1. cubic ordered Hf0.9375Zr0.0625O2 (Im-3m, no. 229): ML-DFT (r2SCAN) electron band mass 1.00 m₀
2. tetragonal SrLa3Mg9Sb2 (P4/mmm, no. 123): ML-DFT (r2SCAN) bulk elastic modulus 40.7 GPa
3. non-crystalline silicon lanthanum oxide (Si0.69La0.31O1.845): ML-DFT (r2SCAN) (remark: a learned potential made the glass) static dielectric constant 9.5
4. tetragonal K2(N3)I (P4/mbm, no. 127): ML-r²SCAN+rVV10 effective mass of a hole (m*_h) 2.34 m₀
5. rhombohedral ordered CaSe0.25S0.75 (R3m, no. 160), selenium on the sulfur site (SeS), in the growth that favours it most: ML-r²SCAN+rVV10 with HSE06 band edges (remark: further charges may be stable) defect formation energy E^f for a mid-gap Fermi level 0.07 eV
6. Ta2O5(100) (C2/c) covered by ZrTe2(0001) (P-3m1): ML-r²SCAN+rVV10 with HSE06 band edges (remark: this method failed a lab check) n-type barrier height 1.03 eV
7. non-crystalline S-As-Se (41 at.% As and 16 at.% Se, balance S): an ML model of a learned potential mass density 3.36 g/cm^3
8. trigonal RhCu2Ti3 (P-3m1, no. 164), (10-11) face: ML-DFT (r2SCAN) WF 3.70 eV
9. monoclinic Mg15Zr3B3Pd13Pt2 (Cm, no. 8): ML-DFT (r2SCAN) rigidity modulus 38.0 GPa
10. amorphous Hf63Al37 oxynitride with 25% N: ML-r²SCAN+rVV10 (remark: a learned potential made the glass) mass density 7.85 g/cm^3
11. cubic LuAl12 (Im-3, no. 204): ML-DFT (r2SCAN) bulk elastic modulus 86 GPa
12. Ti3Ni2Au3 (P-62m), Ti and Ni on each other's sites, charge: 0: ML-DFT (r2SCAN) formation energy of a pair of neighbouring anti-site defects 1.50 eV
13. VNi3 on AlGaAs2(110): ML-DFT (r2SCAN) specific interfacial energy 0.96 J m⁻²
14. SrCuBS3 (P21): ML-hybrid DFT (HSE06) clamped-ion dielectric permittivity ε(∞) 4.71
15. a-SiO2/(Lu,Nd)O_x/a-HfO2 (Lu:Nd = 50:50 in the interlayer): ML-DFT (r2SCAN) (remark: a learned potential made the glass; this method failed a lab check; the HfO2 is largely crystalline) ΔV_T -0.416 V
16. monoclinic La5Rh2 (C2/c, no. 15), (22-1) face: ML-DFT (r2SCAN) WF 2.83 eV
17. a-Al2Hf2O7/GaAs heterojunction: ML-r²SCAN with hybrid band edges (remark: a learned potential made the glass; this method failed a lab check) conduction-band offset ΔE_c (Al2Hf2O7 relative to GaAs) 2.30 eV
18. Y3SbO5(OH)3 (P-3): ML-r²SCAN+U bulk elastic modulus 109 GPa
19. orthorhombic Cu3In (Cmcm, no. 63), copper diffusing interstitially, path: the easiest: ML-r²SCAN on a learned potential's paths migration energy barrier 0.05 eV
20. rhombohedral ordered PbZr0.5Ti0.5O3 (R3m, no. 160), niobium on the zirconium site (NbZr): ML-r²SCAN with HSE06 band edges (remark: further charges may be stable) donor level (0/+1) above E_v 3.27 eV
21. monoclinic Cu2HfTe2S (C2/m, no. 12), palladium on the sulfur site (PdS): ML-r²SCAN with HSE06 band edges (remark: further charges may be stable) acceptor level (−1/0) above E_v 0.44 eV
22. triclinic W4O5(PO4)4 (P1, no. 1): ML-r²SCAN+U formation enthalpy -2.29 eV/atom
23. monoclinic Sr5Ge2N6 (C2/c, no. 15), antimony on the germanium site (SbGe): an ML model of the study of a defect (r²SCAN, against HSE06's band edges) (remark: further charges may be stable) defect formation energy at mid-gap under the most favorable growth conditions 1.85 eV
24. monolayer ZrS3 contacted by Mg(0001): ML-r²SCAN+rVV10 W_ad (unrelaxed) 2.63 J m⁻²